Learned estimates of DFT results for possibly hypothetical materials (not calculations).

With ML-r2SCAN with HSE06's shift, we obtain for amorphous tantalum titanium silicon oxide (Ta0.39Ti0.38Si0.23O2.195) (remark: a learned potential made the glass; this method failed a lab check) a predicted Tauc gap of 4.4 eV.

Calculations on amorphous Hf65Sr22Si13 oxynitride with 9% N with ML-r2SCAN with HSE06's shift (remark: a learned potential made the glass; this method failed a lab check) yield a predicted Tauc gap of 4.6 eV.

With ML-r2SCAN with HSE06's shift, we obtain for amorphous AlSnHfYON (25.9 at.% Al, 9.7 at.% Sn, 3.2 at.% Hf, 1.6 at.% Y, 44 at.% O and 15.5 at.% N) (remark: a learned potential made the glass; this method failed a lab check) a predicted Tauc gap of 3.4 eV.

With ML-r2SCAN with HSE06's shift, we obtain for amorphous Te-S-Ge-Ag (27 at.% S, 12 at.% Ge and 3 at.% Ag, balance Te) (remark: a learned potential made the glass; this method failed a lab check) a predicted Tauc gap of 0.6 eV.

With ML-r2SCAN with HSE06's shift, we obtain for amorphous S-Ge-Te (19 at.% Ge and 16 at.% Te, balance S) (remark: a learned potential made the glass; this method failed a lab check) a predicted Tauc gap of 1.6 eV.

With ML-r2SCAN with HSE06's shift, we obtain for amorphous Hf65Al32B3 oxide (remark: a learned potential made the glass; this method failed a lab check) a predicted Tauc gap of 5.6 eV.

With ML-r2SCAN with HSE06's shift, we obtain for amorphous Si46W20Ca20Zr14 oxide (remark: a learned potential made the glass; this method failed a lab check) a predicted Tauc gap of 4.7 eV.

Calculations on amorphous HfAlYON (21.9 at.% Hf, 11.1 at.% Al, 5.4 at.% Y, 48.1 at.% O and 13.6 at.% N) with ML-r2SCAN with HSE06's shift (remark: a learned potential made the glass; this method failed a lab check) yield a predicted Tauc gap of 4.1 eV.

Calculations on amorphous Sb13In8Se79 with ML-r2SCAN with HSE06's shift (remark: a learned potential made the glass; this method failed a lab check) yield a predicted Tauc gap of 1.2 eV.

With ML-r2SCAN with HSE06's shift, we obtain for amorphous lanthanum aluminum hafnium oxide (La0.74Al0.15Hf0.11O1.555) (remark: a learned potential made the glass; this method failed a lab check) a predicted Tauc gap of 5.2 eV.

With ML-r2SCAN with HSE06's shift, we obtain for amorphous tantalum zirconium lutetium hafnium oxide (Ta0.39Zr0.28Lu0.25Hf0.08O2.07) (remark: a learned potential made the glass; this method failed a lab check) a predicted Tauc gap of 4.9 eV.

Calculations on amorphous Y81Au19 oxynitride with 48% N with ML-r2SCAN with HSE06's shift (remark: a learned potential made the glass; this method failed a lab check) yield a predicted Tauc gap of 2.8 eV.

With ML-r2SCAN with HSE06's shift, we obtain for amorphous boron zinc barium titanium oxide (B0.43Zn0.23Ba0.21Ti0.13O1.345) (remark: a learned potential made the glass; this method failed a lab check) a predicted Tauc gap of 4.5 eV.

With ML-r2SCAN with HSE06's shift, we obtain for amorphous Hf57Ta43 oxide (remark: a learned potential made the glass; this method failed a lab check) a predicted Tauc gap of 4.9 eV.

With ML-r2SCAN with HSE06's shift, we obtain for amorphous silicon calcium aluminum oxide (Si0.78Ca0.11Al0.11O1.835) (remark: a learned potential made the glass; this method failed a lab check) a predicted Tauc gap of 7.0 eV.

Calculations on amorphous Sb41Ca17In9Se33 with ML-r2SCAN with HSE06's shift (remark: a learned potential made the glass; this method failed a lab check) yield a predicted Tauc gap of 0.8 eV.

With ML-r2SCAN with HSE06's shift, we obtain for amorphous germanium hafnium tungsten oxide (Ge0.51Hf0.31W0.18O2.18) (remark: a learned potential made the glass; this method failed a lab check) a predicted Tauc gap of 4.5 eV.

Calculations on amorphous Sb33Te67 with ML-r2SCAN with HSE06's shift (remark: a learned potential made the glass; this method failed a lab check) yield a predicted Tauc gap of 0.6 eV.

With ML-r2SCAN with HSE06's shift, we obtain for amorphous SiBaGaON (24 at.% Si, 14.4 at.% Ba, 5.2 at.% Ga, 28.1 at.% O and 28.1 at.% N) (remark: a learned potential made the glass; this method failed a lab check) a predicted Tauc gap of 3.9 eV.

With ML-r2SCAN with HSE06's shift, we obtain for amorphous Ti85Sr15 oxide (remark: a learned potential made the glass; this method failed a lab check) a predicted Tauc gap of 4.1 eV.

Calculations on amorphous Hf50Al43Ti7 oxide with ML-r2SCAN with HSE06's shift (remark: a learned potential made the glass; this method failed a lab check) yield a predicted Tauc gap of 4.4 eV.

With ML-r2SCAN with HSE06's shift, we obtain for amorphous Te55Ag21Se24 (remark: a learned potential made the glass; this method failed a lab check) a predicted Tauc gap of 0.4 eV.

With ML-r2SCAN with HSE06's shift, we obtain for amorphous tantalum yttrium oxide (Ta0.68Y0.32O2.18) (remark: a learned potential made the glass; this method failed a lab check) a predicted Tauc gap of 4.8 eV.

Calculations on amorphous zirconium hafnium magnesium oxide (Zr0.5Hf0.26Mg0.24O1.76) with ML-r2SCAN with HSE06's shift (remark: a learned potential made the glass; this method failed a lab check) yield a predicted Tauc gap of 5.3 eV.